# ML estimates for real and hypothetical materials (not first-principles results)

| Compound | Theory | Remark | Predicted Tauc gap [eV] |
|---|---|---|---|
| a-Si–Al–Y–O–N (18.1 at.% Si, 16.5 at.% Al, 5.6 at.% Y, 40 at.% O and 19.7 at.% N) | ML-r2SCAN with HSE06's shift | a learned potential made the glass; this method failed a lab check | 5.00 |
| a-La37.2Si2.4O60.5 | ML-r2SCAN with HSE06's shift | a learned potential made the glass; this method failed a lab check | 4.96 |
| a-Si–Al–O–N (31 at.% Si, 5.5 at.% Al, 50.2 at.% O and 13.3 at.% N) | ML-r2SCAN with HSE06's shift | a learned potential made the glass; this method failed a lab check | 5.89 |
| a-ZrSiTe (atomic ratio Zr:Si:Te = 22:63:15) | ML-r2SCAN with HSE06's shift | a learned potential made the glass; this method failed a lab check | 1.57 |
| amorphous Nb37La37Zr26 oxide | ML-r2SCAN with HSE06's shift | a learned potential made the glass; this method failed a lab check | 4.60 |
| a-GeTeSe (atomic ratio Ge:Te:Se = 18:9:73) | ML-r2SCAN with HSE06's shift | a learned potential made the glass; this method failed a lab check | 1.49 |
| a-Al21Sr8.9Nb5.8Hf3.1O61.2 | ML-r2SCAN with HSE06's shift | a learned potential made the glass; this method failed a lab check | 4.83 |
| a-Y–O–N (43.1 at.% Y, 41.6 at.% O and 15.4 at.% N) | ML-r2SCAN with HSE06's shift | a learned potential made the glass; this method failed a lab check | 3.22 |
| a-Zr28.7Ge4.7O66.7 | ML-r2SCAN with HSE06's shift | a learned potential made the glass; this method failed a lab check | 5.11 |
| a-Hf11.7Si10.7La6Ta5O66.5 | ML-r2SCAN with HSE06's shift | a learned potential made the glass; this method failed a lab check | 5.38 |
| amorphous Sb50Te30Se20 | ML-r2SCAN with HSE06's shift | a learned potential made the glass; this method failed a lab check | 0.60 |
| a-Ta18.2Zr12.1O69.7 | ML-r2SCAN with HSE06's shift | a learned potential made the glass; this method failed a lab check | 4.75 |
| a-Si–B–Zr–O–N (25.6 at.% Si, 7.9 at.% B, 4.1 at.% Zr, 44.3 at.% O and 18.1 at.% N) | ML-r2SCAN with HSE06's shift | a learned potential made the glass; this method failed a lab check | 4.38 |
| a-Si–Y–O–N (30.7 at.% Si, 9.2 at.% Y, 30.1 at.% O and 30.1 at.% N) | ML-r2SCAN with HSE06's shift | a learned potential made the glass; this method failed a lab check | 4.69 |
| amorphous Sb60Al24W16 oxide | ML-r2SCAN with HSE06's shift | a learned potential made the glass; this method failed a lab check | 3.68 |
| amorphous Hf53Ta32La15 oxide | ML-r2SCAN with HSE06's shift | a learned potential made the glass; this method failed a lab check | 5.01 |
| a-NbTeSe (atomic ratio Nb:Te:Se = 40:15:45) | ML-r2SCAN with HSE06's shift | a learned potential made the glass; this method failed a lab check | 1.74 |
| a-La24.3Si13.1O62.6 | ML-r2SCAN with HSE06's shift | a learned potential made the glass; this method failed a lab check | 5.77 |
| a-NbSbTeSe (atomic ratio Nb:Sb:Te:Se = 12:52:22:14) | ML-r2SCAN with HSE06's shift | a learned potential made the glass; this method failed a lab check | 0.61 |
| a-Hf29.1Lu2.7Al2.4O65.8 | ML-r2SCAN with HSE06's shift | a learned potential made the glass; this method failed a lab check | 5.51 |
| a-GaGeSeO (atomic ratio Ga:Ge:Se:O = 23:36:15:26) | ML-r2SCAN with HSE06's shift | a learned potential made the glass; this method failed a lab check | 1.41 |
| a-Sn13.2Ga9.1Si6.3Te6.3O65.2 | ML-r2SCAN with HSE06's shift | a learned potential made the glass; this method failed a lab check | 3.31 |
| a-InTeH (atomic ratio In:Te:H = 19:59:22) | ML-r2SCAN with HSE06's shift | a learned potential made the glass; this method failed a lab check | 1.03 |
| Fe59Ge27In14 glass | ML-r2SCAN with HSE06's shift | a learned potential made the glass; this method failed a lab check | 2.26 |